compound  method  remark  E_form [eV/atom]
amorphous Al0.66La0.3Ba0.04O1.48  ML-r2SCAN+rVV10  a learned potential made the glass  -3.41
amorphous Se-S (10 at.% S, balance Se)  ML-r2SCAN+rVV10  a learned potential made the glass  0.10
Fe0.72B0.22Ta0.06 glass  ML-r²SCAN  a learned potential made the glass  0.01
amorphous Ta0.77Nb0.13Zr0.1O2.45  ML-r2SCAN+rVV10  a learned potential made the glass  -3.06
amorphous Si0.53Ge0.26Ba0.21O1.79  ML-r2SCAN+rVV10  a learned potential made the glass  -2.73
amorphous Sb18Al27Se34Te21  ML-r2SCAN+rVV10  a learned potential made the glass  -0.51
amorphous aluminum germanium hafnium oxynitride (Ge/(Al+Ge+Hf) = 0.29, Hf/(Al+Ge+Hf) = 0.24, N/(N+O) = 0.5)  ML-r2SCAN+rVV10  a learned potential made the glass  -1.99
Fe0.63Al0.21Nb0.16 glass  ML-r²SCAN  a learned potential made the glass  0.02
amorphous Ni64Zr15B21  ML-r²SCAN  a learned potential made the glass  -0.30
amorphous Sr0.44Se0.3As0.26  ML-r2SCAN+rVV10  a learned potential made the glass  -1.39
amorphous Bi38Te26Se36  ML-r2SCAN+rVV10  a learned potential made the glass  -0.21
amorphous Ge0.44Se0.27Te0.26As0.03  ML-r2SCAN+rVV10  a learned potential made the glass  -0.03
amorphous La0.46Ge0.3S0.24  ML-r2SCAN+rVV10  a learned potential made the glass  -1.33
Fe0.54Ti0.2Si0.14B0.12 glass  ML-r²SCAN  a learned potential made the glass  -0.16
amorphous Al0.42Ge0.31Hf0.27O1.79  ML-r2SCAN+rVV10  a learned potential made the glass  -2.85
amorphous Ge0.46Zn0.27In0.27O1.59  ML-r2SCAN+rVV10  a learned potential made the glass  -1.72